amorphous La₁₈.₃Al₁₀.₃Si₉.₅O₆₁.₉; an ML model of a learned potential; mass density ρ_m 4.63 g cm⁻³
amorphous AsSe (atomic ratio As:Se = 36:64); an ML model of a learned potential; mass density ρ_m 4.23 g cm⁻³
amorphous Ta₂₃Si₆.₅O₇₀.₅; an ML model of a learned potential; mass density ρ_m 5.56 g cm⁻³
amorphous Si97Ti3 oxide; an ML model of a learned potential; mass density ρ_m 2.16 g cm⁻³
amorphous Si₂₈.₈Al₃.₅Mg₂.₄O₆₅.₃; an ML model of a learned potential; mass density ρ_m 2.25 g cm⁻³
amorphous Si95Sc5 oxynitride with 22% N; an ML model of a learned potential; mass density ρ_m 2.49 g cm⁻³
amorphous GaSiTeSeS (atomic ratio Ga:Si:Te:Se:S = 10:20:25:7:38); an ML model of a learned potential; mass density ρ_m 3.22 g cm⁻³
amorphous Ge₂₄.₆Al₁₀.₅O₆₄.₉; an ML model of a learned potential; mass density ρ_m 3.20 g cm⁻³
amorphous GeAsTeSe (atomic ratio Ge:As:Te:Se = 19:12:45:24); an ML model of a learned potential; mass density ρ_m 4.88 g cm⁻³
amorphous Si₂₀.₈Y₈.₆Al₆.₅O₆₄.₂; an ML model of a learned potential; mass density ρ_m 3.04 g cm⁻³
amorphous Sr₂₅.₅Si₁₃.₂La₃.₈O₅₇.₅; an ML model of a learned potential; mass density ρ_m 4.16 g cm⁻³
amorphous Si₂₈.₈Ta₃.₉O₆₇.₃; an ML model of a learned potential; mass density ρ_m 2.79 g cm⁻³